Rough figures, taken from calculations and perturbed at random

* beta-Si3N4, Si(N)-Mg(Si) complex: approximate HSE06 hybrid DFT (0/-1) level's depth below the conduction band minimum 2.47 eV
* wurtzite GaN (P63mc), O on N's site next to Si on Ga's site: approximate HSE06 hybrid DFT (+2/0) level's depth below the conduction band minimum 0.28 eV
* monoclinic HfO2, Ti(Hf)-S(O) complex: approximate HSE06 hybrid DFT (+4/+2) level's depth below the conduction band minimum 3.78 eV
* corundum (Al2O3), Ti(Al)-F(O) complex: approximate HSE06 hybrid DFT (+1/0) level's depth below the conduction band minimum 2.33 eV
* zircon (ZrSiO4), H(i)-V(Zr) complex: approximate HSE06 hybrid DFT (remark: the host may rearrange around v_Zr–H_i(+1)) (+1/-1) level's depth below the conduction band minimum 5.6 eV